compound; space group; method; remark; result
Pt₂Ti; #139; ML-r²SCAN; -; speed of sound (longitudinal) 4.5 km/s
Ba₁₄Zr₈Ge₆Ru₄N₉; #156; ML-r²SCAN; -; plasma frequency along the direction where it is lowest 0.4 eV
RbLi₆Ca₃P₅; #9; ML-r2SCAN with spin–orbit coupling; -; spin-splitting parameter α of the conduction band 0.063 eV Å
Sr₂FeKN; #123; ML-r²SCAN; -; calculated density 3.1 g/cm^3
Sc₄Zn₆GaNi₄BPt₄; #115; ML-r²SCAN; -; reflectance (λ = 550 nm) 55 %
Mg4ZnCdHg2Se8; P21/m; ML-r2SCAN and r2SCAN+rVV10; -; maximum polar-mode LO frequency ω_LO 339 cm^-1
melt-quenched amorphous Ge–As–Se (41 at.% Ge, 32 at.% As and 27 at.% Se); -; ML-r2SCAN+rVV10; a learned potential made the glass; bond length averaged over all bonds 2.47 angstrom
ZrNbS₄; #12; ML-r2SCAN+rVV10; probably metallic, and in good metals electrons carry most of the heat; minimal lattice thermal conductivity (k_min) 0.71 W/(m·K)
Cs₅Fr₃Cl₈; #166; ML-r2SCAN+rVV10 shifted to the HSE06 gap; -; n_∞ 1.59
Tl₂NaNbS₄; #70; ML-r2SCAN+rVV10; -; ΔE to next CB 0.0 eV
BeSi₃As₂; #115; ML-r²SCAN; -; splitting of the top two valence bands 0.00 eV
Hf3Pa4; P-421m; ML-r²SCAN; -; ε″ (interband, 0.75 eV) 86
VSe3Ag2I2; P-1; ML-r2SCAN+rVV10; -; Young's modulus 23 GPa
F-43m CdSe(110) on I-43m Li3NbO4(110); -; ML-r2SCAN+rVV10; -; minimum interfacial distance 2.3 angstrom
Sr₅Au₂O₈; #139; ML-r²SCAN; -; predicted SOC-corrected minimum direct gap 1.8 eV
Ag₃(AsF₆)Cl₂; #12; ML-r2SCAN shifted to the HSE06 gap; -; theoretical maximum power conversion efficiency of a 0.5 μm thick solar cell from direct absorption 0 %
Zr₃Sc₁₂V₇InSn₉; #160; ML-r²SCAN; -; LSPR quality factor −ε′/ε″ (λ = 633 nm) 0.0
C23H12OMo2; C2; ML-r2SCAN with spin–orbit coupling; -; valence-band spin splitting 1.2 meV
Ni₉SAs₂; #123; ML-r²SCAN; -; width of the hyperbolic region 0.00 eV
Tb₆FeAs₂; #189; ML-r2SCAN+rVV10; 4f moments left out; magnetic polarization J 0.06 T
HfRu₂C₃; #71; ML-r²SCAN; -; net magnetic moment μ 0.00 μ_B/atom
MnFe₂AlN; #12; ML-r²SCAN; -; Young's modulus 222 GPa
K₄Ca₆NbCr₄O₂₂; #7; ML-r2SCAN shifted to the HSE06 gap; -; refractive index at 589 nm 2.0
Co₃MnRu₂; #107; ML-r²SCAN; -; solar absorptance at zero transmittance 33 %